Surrogate-model predictions

| Crystal | Symmetry | Case | Method | Remark | Result |
|---|---|---|---|---|---|
| monoclinic HfO₂ | - | titanium–sodium defect pair (Ti_Hf–Naᵢ) | ML-predicted HSE06 | - | binding energy (positive if they attract) (Ti_Hf(-1) + Na_i(+1) → Ti_Hf–Na_i(0)) 0.75 eV |
| α-Al₂O₃ | R-3c | beryllium–copper defect pair (Be_Al–Cuᵢ) | ML-estimated HSE06 | shallow levels aren't counted | transition level below conduction band (0/-2) 0.47 eV |
| 4H-SiC | P63mc | Al on Si's site next to interstitial N | surrogate HSE06 | - | binding energy (positive if they attract) (Al_Si(-1) + N_i(+1) → Al_Si–N_i(0)) 1.03 eV |